Machine-learning estimates, not calculations

zinc-blende SiC, Cl substituting for C paired with a single Ba atom replacing C at nearest-neighbour distance
functional: ML-estimated HSE06
binding energy with pair and constituents neutral: 1.89 eV